# Neural-network predictions

Calculations on WSbPO6 (Amm2) with ML-hybrid DFT (HSE06) yield an energy of formation of -1.9 eV per atom.
Calculations on Sc0.7Hf0.3O1.65/1L-WS2 with ML-r2SCAN with hybrid band edges (remark: a learned potential made the glass; this method failed a lab check) yield an electron barrier of 2.2 eV.
With ML-r2SCAN+rVV10 with HSE06 band edges, we obtain for I-42d CdSnP2(110) on P3121 BaZnO2(01-12) a valence offset (film less substrate) of 1.6 eV.
Calculations on Sr migration by the interstitial mechanism in Sr2Sn (Fm-3m) (charge: 2, path: the easiest) with ML-r2SCAN on a learned potential's paths yield a migration barrier of 0.6 eV.
With ML-DFT (r2SCAN), we obtain for the (001) surface of SrSO4 (P1) an ionization potential of 7.3 eV.
With ML-r2SCAN+rVV10, we obtain for a-Ga24Ge4Te72 (remark: a learned potential made the glass) a formation energy of -0.1 eV/atom.
Calculations on Mg2FeB4H4Ru (P4/mmm) with ML-DFT (r2SCAN) yield a predicted band gap of 0.0 eV.
Calculations on V_{Ba} migration in barium cadmium antimonide Ba2Cd2Sb3 (C2/m) (ion charge: 2, path: the easiest) with ML-r2SCAN+rVV10 on a learned potential's paths yield a migration barrier of 1.2 eV.
With ML-DFT (r2SCAN), we obtain for the (01-12) surface of lead scandium oxide PbScO2 (R-3m) a work function of 3.6 eV.
Calculations on the zirconium lanthanum rhodium oxide Zr3LaRh2O (Fd-3m) with ML-DFT (r2SCAN) yield a shear modulus of 52 GPa.
With ML-DFT (r2SCAN), we obtain for the V-Pd-Ag compound V2Pd9Ag (P4/mmm) a resistivity at 300 K of 35 μΩ cm.
Calculations on the (101) surface of BaHgGa6 (P4/mmm) with ML-DFT (r2SCAN) yield a work function of 3.2 eV.
With ML-DFT (r2SCAN), we obtain for the (100) surface of ruthenium osmium oxide RuOs2O6 (Pnnm) a surface energy of 1.7 J/m².
With ML-DFT (r2SCAN), we obtain for the protactinium cobalt silicide PaCo2Si2 (I4/mmm) a shear modulus of 106 GPa.
With ML-DFT (r2SCAN), we obtain for Sc4PTe3 (Cmmm) a plasma frequency of 2.7 eV.
With ML-optB86b-vdW, we obtain for Y8GeSe4S3 (P3) an energy of formation of -1.9 eV per atom.